Machine-learning estimates, not calculations

{"compound": "Zr2Ni(211) [I4/mcm]/MgCu2(110) [Fd-3m] junction", "method": "surrogate r2SCAN+rVV10", "work of separation [J/m²]": 3.2}